About these data: all values are estimated by a machine-learned model of the named method and are neither calculated nor measured. Some random noise has been added.

Our estimated r2SCAN estimate of the relaxed work of separation (cost per unit area of detaching the film, with the impurity on the more favourable face) for an overlayer of Al(111) on LaB₆(111) with an amount of Cr equivalent to 0.62 ML at the buried interface (remark: not checked against measurements) is 2.8 J/m2.
[estimated r2SCAN] The dopant segregation energy for B substituting for Ge at the Na/Ge(110) interface (remark: an idealized interface) is about 0.0 eV.
The estimated r2SCAN data give the segregation energy (energy change on moving the dopant from inside the semiconductor to its most stable interface site) for substitutional Te on the Si site where Sb meets Si(111) (remark: an idealized interface) as -1.72 eV.
The estimated HSE06 number for the trap binding energy (last interstitial only, all species neutral, positive if trapped) of an interstitial N atom bound to a single SeV defect in Ge (germanium) is 3.06 eV.
The segregation energy (energy change on moving the dopant from inside the semiconductor to its most stable interface site) for an interstitial B atom at the HfSi₂/Ge(110) interface (remark: an idealized interface), according to estimated r2SCAN, is -3.0 eV.
With estimated HSE06, the incremental binding energy (separate cluster and interstitial minus the combined complex, all neutral) for a single N interstitial attached to a vacant site bordered by three Al in substitutional positions in diamond cubic silicon (No. 227) is 5.60 eV.
Modelling interstitial Cr trapped by a cluster of three Sb substituted next to a vacancy in diamond cubic Si (Fd-3m) with estimated HSE06, one finds that the trapping energy (energy released when the neutral cluster binds one more neutral interstitial) is 1.89 eV.
Turning to the Sn_{Si}-Sc_{Si} associate in silicon (Si), the estimated HSE06 association energy for neutral pair from neutral constituents (energy released on pairing) amounts to about 0.9 eV.
Question: For one Cr atom in an interstitial position at the interface that Ge(100) forms with Al₂Si₂O₇ (remark: an idealized interface; a learned potential made the glass), what is the bulk-to-interface segregation energy in estimated r2SCAN? Answer: about -1.3 eV.
